Estimated by a model fitted to DFT

Within estimated HSE06, the nearest-neighbour pair of an extra O atom between lattice sites and the Ta_Ga substitutional defect in wurtzite GaN is found to have a fixed-charge binding energy for Ta_Ga(+2) + O_i(-2) → Ta_Ga–O_i(0) of 2.54 eV.
W on interstitial sites with charge +1 in β-Ga2O3 was studied in ML-estimated r2SCAN, where its migration barrier equals 1.01 eV.
A Se atom occupying an O site paired with Sn at a Mg site in MgO (Fm-3m) was studied in estimated HSE06, where its binding energy (attraction positive) for Se_O(0) + Sn_Mg(+2) → Se_O–Sn_Mg(+2) equals 0.34 eV.
A complex of In substituting for Cd and N substituting for Te at nearest-neighbour separation in zinc-blende CdTe was studied in surrogate HSE06, where its binding energy for In_Cd(+1) + N_Te(-1) → In_Cd–N_Te(0) equals 0.48 eV.
Within estimated HSE06, a single C interstitial as a nearest neighbour of one Ti atom in place of a host Al atom in cubic AlAs is found to have a fixed-charge binding energy (q = +1) of 0.57 eV.
Within ML-predicted HSE06, B on Zr's site next to Sr on Hf's site in Hf0.5Zr0.5O2 in hafnia's polar orthorhombic form, with Hf and Zr in alternate (001) planes is found to have a E_B (neutral) of 1.83 eV.
Within estimated r2SCAN, vanadium diffusing interstitially in zircon-type HfSiO4 (q = 0) is found to have a migration barrier of 0.91 eV.
Within surrogate HSE06, one Ti atom in place of a host Si atom as a nearest neighbour of S occupying one Si site in diamond cubic Si (Fd-3m) is found to have a neutral-state association energy of 0.96 eV.
Within estimated HSE06, Be on Zr's site next to interstitial N in monoclinic ZrO2 (remark: shallow levels aren't counted) is found to have a distance of the +1/0 level below the conduction band of 3.27 eV.
The +4 state of mobile interstitial Fe in Al2O3 (R-3c) (corundum) was studied in estimated r2SCAN, where its migration barrier equals 4.05 eV.
Within ML-predicted HSE06, the S-on-O substitution as a nearest neighbour of Ge at a site normally held by Si in Si2N2O (Cmc21) is found to have a binding energy (positive if they attract) (Ge_Si(0) + S_O(+2) → Ge_Si–S_O(+2)) of 0.6 eV.
Within estimated HSE06, the Sb_Si-Na_i pair in α-quartz SiO2 is found to have an energy gain upon Sb_Si(-1) + Na_i(-1) → Sb_Si–Na_i(-2) of 1.06 eV.